Properties predicted by machine learning for possibly hypothetical materials (not calculations):

[ML-r²SCAN] monoclinic Hf3 Li4 O8 in P2/c: bulk modulus B = 104 GPa
[ML-r²SCAN] tetragonal Cd1 Dy4 Rh1 Sc2 Y4 in P42/mmc (remark: 4f levels left out): estimated band gap = 0.0 eV
[ML-DD-RSH-CAM] monoclinic P1 Ru1 S1 in P21/c, F at the S position (remark: further charges may be stable): (0/-) CTL above the VBM = 0.8 eV
[ML-r2SCAN with HSE06 band edges] Si(110) contacted by Ti3Rh5 (remark: this method failed a lab check): Schottky barrier height for electrons = 0.6 eV
[ML-HSE06] monoclinic Cr2 O9 Zn3 in P21/m, N at the O position (remark: further charges may be stable): (0/-) CTL above the VBM = 1.4 eV
[ML-HSE06+SOC] ZnO–InGaN (In fraction 0.375) heterointerface (substrate: ZnO(0001)) (remark: this method failed a lab check): electron barrier from the first layer into the second layer = -0.6 eV
[ML-r2SCAN and r2SCAN+rVV10] tetragonal Ge3 Hg1 Mg2 Sb6 in I-42d: optical dielectric constant = 17
[ML-r2SCAN+rVV10] P-31m InSiTe3(0001) on P63/mmc Ru(0001) (remark: this method failed a lab check): ideal work of separation (W_sep) = 2.0 J/m^2